Surrogate-model predictions

formula, functional, remark, work of separation [J/m²]
Pt3Te4(0001) on a PtP2(100) substrate, ML-r2SCAN+rVV10, this method failed a lab check: work of separation, 0.81
P-3m1 PdTe2(0001) on R-3m Ba2PCl(0001), ML-r2SCAN+rVV10, this method failed a lab check: work of separation, 0.26
P-3m1 Ta2C(10-10) on Fm-3m CoSi2(111), ML-r2SCAN+rVV10, -, 4.75
TlCl(100) on a Si(100) substrate, ML-r2SCAN+rVV10, -, 0.55
Pnma TiB(001) on Fm-3m Pt(111), ML-r2SCAN+rVV10, -, 5.15
InTe(110) on a Cu2GeS3(010) substrate, ML-r2SCAN+rVV10, this method failed a lab check: work of separation, 0.67
P21/c MoO2(10-1) on P-62m Pd2Si(11-21), ML-r2SCAN+rVV10, -, 1.56
Sr3SnO(100) on a Ti2AlN(0001) substrate, ML-r2SCAN+rVV10, -, 2.14
YbSi2(11-21) on an AlF3(01-12) substrate, ML-r2SCAN+rVV10, this method failed a lab check: work of separation, 0.79
ZrH2(101) on a CsGeI3(11-20) substrate, ML-r2SCAN+rVV10, this method failed a lab check: work of separation, 0.47
YCo5(0001) on a monoclinic BiVO4(11-1) substrate, ML-r2SCAN+rVV10, this method failed a lab check: work of separation, 1.76
I41/amd Mo2N(101) on Fm-3m NbN(100), ML-r2SCAN+rVV10, -, 3.67
Ti5Al2C3(0001) on a CeO2(110) substrate, ML-r2SCAN+rVV10, this method failed a lab check: work of separation, 3.44
Fm-3m AcH2(111) on F-43m BeS(111)B, ML-r2SCAN+rVV10, this method failed a lab check: work of separation, 1.06
hexagonal YSi2(11-20) on a MgTe2O5(010) substrate, ML-r2SCAN+rVV10, this method failed a lab check: work of separation, 0.89
I4/mcm Zr2Ni(110) on Fm-3m Co(100), ML-r2SCAN+rVV10, -, 4.28